Machine-learning estimates, not calculations

ML-HSE06 run on indium(III) phosphide, arsenic–tin defect pair (As_In–Sn_In) (remark: shallow levels aren't counted) finished: (2+/+) level relative to the valence band maximum = 0.54 eV
surrogate HSE06 run on aluminum nitride, arsenic–hafnium defect pair (As_N–Hf_Al) (remark: shallow levels aren't counted) finished: (3+/2+) level relative to the valence band maximum = 0.28 eV